1. bcc W, dilute limit of Ag doping: ML-r2SCAN solution energy referenced to the solute's elemental chemical potential 2.7 eV
2. hexagonal Ir [P6₃/mmc, no. 194], dilute limit of Y doping: ML-r2SCAN solution energy referenced to the solute's elemental chemical potential -0.7 eV